Output of a DFT surrogate for possibly hypothetical materials (not simulated directly):

In0.125Ga0.875P/In0.6875Al0.3125P on GaAs0.75P0.25(001)
functional: ML-HSE06+SOC
remark: this method failed a lab check
electron barrier from In0.125Ga0.875P into In0.6875Al0.3125P: 0.05 eV

YSb(100)/AlInN2(100) [wurtzite (11-20)]
functional: ML-r²SCAN+rVV10 with HSE06 band edges
remark: this method failed a lab check
Schottky barrier height for electrons: 0.66 eV